Estimates, from a fitted model

ML-estimated heat of formation [eV/atom]:
AgGeBO4: -1.8
Sr3Ge4As3: -0.72
Si2Pd: -0.33
Mn2S: -0.52
NbCr: 0.00
Nb3Si0.18Sn0.72: -0.20
CeMgCu4: -0.18
Na2C2S4: -0.49
ZrTl2SiSe5: -0.9
CdSeO4: -1.1
GaH3: 0.17
Zn2As: -0.17
Pd0.6Ge0.4Te2: -0.24
Li8Br2O3: -2.0
BiS0.24Se0.76I: -0.36
YRh3: -0.52
NaTe3: -0.39
Tl2Si2Te5: -0.25
Al2SnO4F2: -3.1
PrCd6As5: -0.42
KIO2Cl2: -1.0
CsCo3Se2: -0.47
Mo1.8Pt0.2: -0.05
Cu17Si4: -0.08
Sm4MgTe6S: -1.6
SmTi6N9: -1.6
Nb3.4Si0.6: -0.25
Hf0.94Si0.06Se2 (P-3m1, #164): -1.4
AsBaOPr: -2.4
Ba9P8Cl10O16: -2.7
Ho2Ga3I15: -1.0
NaSrPH12O10 (Pmn21, #31): -1.6